Estimated by a model fitted to DFT

Task: estimate the ML-estimated r2SCAN+rVV10 result for a film of FeS2(100) (Pa-3) on GaN(11-20) (P6_3mc).
Answer: work of interfacial separation 2.4 J m-2

Q: What does ML-estimated r2SCAN+rVV10 give for a film of Y5Ge3(0001) (P6_3/mcm) on Be(0001) (P6_3/mmc)?
A: The work of interfacial separation is 2.1 J m-2.

Task: estimate the ML-estimated r2SCAN+rVV10 result for a film of CaSnO3(0001) (R-3) on Hf2N2S(0001) (P-3m1).
Answer: work of interfacial separation 0.5 J m-2

Task: estimate the ML-estimated r2SCAN+rVV10 result for a film of YB2(11-20) (P6/mmm) on BaMg2Sb2(10-11) (P-3m1) (remark: this method failed a lab check: work of separation).
Answer: work of interfacial separation 1.4 J m-2

Q: What does ML-estimated r2SCAN+rVV10 give for a film of LuIr2(111) (Fd-3m) on Al4CO4(110) (Cmc2_1) (remark: this method failed a lab check: work of separation)?
A: The work of interfacial separation is 2.1 J m-2.

Task: estimate the ML-estimated r2SCAN+rVV10 result for Cmcm Pd3Te2(110) on Fd-3m Ge(111) (remark: this method failed a lab check: work of separation).
Answer: work of interfacial separation 1.8 J m-2

Task: estimate the ML-estimated r2SCAN+rVV10 result for Re(0001) on Ti-ended Ti2SnC(0001) (remark: this method has passed no lab check, and failed one on pairs that react).
Answer: work of separation (WoS) 5.2 J m-2

Q: What does ML-estimated r2SCAN+rVV10 give for a film of MgPd(110) (Pm-3m) on RbO(011) (Immm) (remark: this method failed a lab check: work of separation)?
A: The work of interfacial separation is 0.5 J m-2.

Q: What does ML-estimated r2SCAN+rVV10 give for a film of Ba2OTe(001) (P4/nmm) on AgYTe2(001) (P-42_1m)?
A: The work of interfacial separation is 0.5 J m-2.

Task: estimate the ML-estimated r2SCAN+rVV10 result for Cmcm ZrSi2(021) on Immm Nb3B4(001).
Answer: work of interfacial separation 3.9 J m-2

Q: What does ML-estimated r2SCAN+rVV10 give for RuAl(110) on B-ended NbB2(0001) (remark: this method has passed no lab check, and failed one on pairs that react)?
A: The work of separation (WoS) is 4.3 J m-2.

Task: estimate the ML-estimated r2SCAN+rVV10 result for Pnma P2O5(100) on R3m BaTiO3(11-20).
Answer: work of interfacial separation 0.8 J m-2